# Surrogate-model predictions for real and hypothetical materials (not simulated directly)

Calculations on a Ca2 In2 O5(0 1 0) slab (Cc, #9) (from the bulk band edges) with ML-r²SCAN yield an ionization energy of 6.0 eV.